Surrogate-model predictions for materials that may not exist (not calculations):

Within ML-r²SCAN+rVV10 with HSE06 band edges, monolayer GaSe on Au(100) (remark: this method failed a lab check) is found to have a barrier height Φ_Bn of 0.99 eV.
Within ML-HSE06, the point defect O_{i} in MgHgP2O7 [P-1] (remark: further charges may be stable) is found to have a (1+/0) charge transition level above the VBM of 0.85 eV.